These calculated values have been blurred a little, so none is exact

approximate HSE06 gives a nearest-neighbor pair of the O vacancy and substitutional C on the O sublattice in polar orthorhombic HfO2 a +2/0 level relative to the VBM of 2.84 eV.

approximate HSE06 predicts that N at an O site paired with an extra, interstitial Li atom in alpha-quartz SiO2 (P3221) has a position of the +1/0 level above the VBM of 2.27 eV.

approximate HSE06 predicts that the 1NN complex of P on the Si sublattice with one Ga atom in place of a host Si atom in zinc-blende SiGe (an ordered alloy) (remark: Ga_Si–P_Si(0) can rearrange into a lower defect; P_Si(+1) can rearrange into a lower defect) has a binding energy of the neutral pair of 0.93 eV.

approximate HSE06 predicts that C occupying one N site in the first coordination shell of an empty Ga lattice site in wurtzite GaN (remark: C_N–v_Ga(0) can rearrange into a lower defect; C_N–v_Ga can rearrange into a lower defect) has a pair binding energy (C_N(0) + v_Ga(0) → C_N–v_Ga(0)) of 2.97 eV.